Within ML-r2SCAN + SOC, W<sub>2</sub>ScKO<sub>8</sub> (space group P-3m1) is found to have an energy separation of the spin-split conduction bands of 0 meV.
B<sub>32</sub>H<sub>32</sub>N<sub>2</sub>O<sub>4</sub>S<sub>4</sub> (space group P-1) was studied in ML-r2SCAN + SOC, where its energy separation of the spin-split conduction bands equals 0 meV.
Within ML-r2SCAN + SOC, Ni<sub>3</sub>Fr<sub>2</sub>S<sub>4</sub> (space group P6<sub>3</sub>/mmc) is found to have an energy separation of the spin-split conduction bands of 0 meV.
Pb<sub>3</sub>SrS<sub>2</sub>O<sub>2</sub> (space group Pmn2<sub>1</sub>) was studied in ML-r2SCAN + SOC, where its energy separation of the spin-split conduction bands equals 63 meV.
Hf2Pt2AlIn (space group I-42d) was studied in ML-r2SCAN + SOC, where its energy separation of the spin-split conduction bands equals 10 meV.
KMgP3O9 (space group P-6c2) was studied in ML-r2SCAN + SOC, where its energy separation of the spin-split conduction bands equals 0 meV.
CdPtTeO6 (space group P-31c) was studied in ML-r2SCAN + SOC, where its energy separation of the spin-split conduction bands equals 0 meV.
Within ML-r2SCAN + SOC, Fe<sub>6</sub>Na<sub>2</sub>HSe<sub>9</sub> (space group P2<sub>1</sub>) is found to have an energy separation of the spin-split conduction bands of 2 meV.
Within ML-r2SCAN + SOC, Co<sub>2</sub>NbRhSb<sub>2</sub> (space group Pmn2<sub>1</sub>) is found to have an energy separation of the spin-split conduction bands of 1 meV.
Within ML-r2SCAN + SOC, ZnTeO<sub>4</sub> (space group C2/m) is found to have an energy separation of the spin-split conduction bands of 0 meV.
Within ML-r2SCAN + SOC, K₂RbGd₃S₁₂ (space group #60) is found to have an energy separation of the spin-split conduction bands of 0 meV.
Within ML-r2SCAN + SOC, Cd<sub>3</sub>MgTe<sub>4</sub> (space group P-43m) is found to have an energy separation of the spin-split conduction bands of 0 meV.
Within ML-r2SCAN + SOC, NbAg<sub>3</sub>S<sub>4</sub> (space group P-43m) is found to have an energy separation of the spin-split conduction bands of 0 meV.
Sr3MgPb3O10 (space group P21) was studied in ML-r2SCAN + SOC, where its energy separation of the spin-split conduction bands equals 0 meV.
Within ML-r2SCAN + SOC, Se<sub>12</sub>H<sub>11</sub>CuIN<sub>3</sub>O (space group P-1) is found to have an energy separation of the spin-split conduction bands of 0 meV.
Within ML-r2SCAN + SOC, KCsSeS (space group P3m1) is found to have an energy separation of the spin-split conduction bands of 0 meV.
Zn<sub>2</sub>MoO<sub>7</sub>Se (space group P2<sub>1</sub>) was studied in ML-r2SCAN + SOC, where its energy separation of the spin-split conduction bands equals 5 meV.
Within ML-r2SCAN + SOC, NaCdInF<sub>6</sub> (space group P-31c) is found to have an energy separation of the spin-split conduction bands of 0 meV.
Within ML-r2SCAN + SOC, AsOCl<sub>4</sub> (space group P2<sub>1</sub>/c) is found to have an energy separation of the spin-split conduction bands of 0 meV.
Within ML-r2SCAN + SOC, Pb<sub>3</sub>SrSe<sub>4</sub> (space group Pm) is found to have an energy separation of the spin-split conduction bands of 136 meV.
Within ML-r2SCAN + SOC, ZrSrF<sub>6</sub> (space group Cmme) is found to have an energy separation of the spin-split conduction bands of 0 meV.
Ca2BiAsO6 (space group P21/m) was studied in ML-r2SCAN + SOC, where its energy separation of the spin-split conduction bands equals 0 meV.
Within ML-r2SCAN + SOC, ZnBeGe<sub>2</sub>N<sub>4</sub> (space group C2/c) is found to have an energy separation of the spin-split conduction bands of 0 meV.
Within ML-r2SCAN + SOC, B8H8O (space group P21/c) is found to have an energy separation of the spin-split conduction bands of 0 meV.